Crystal, Method, Remark, n-type barrier height [eV]
W(110) contact to SnO monolayer, ML-r²SCAN+rVV10 with HSE06 band edges, this method failed a lab check, 1.75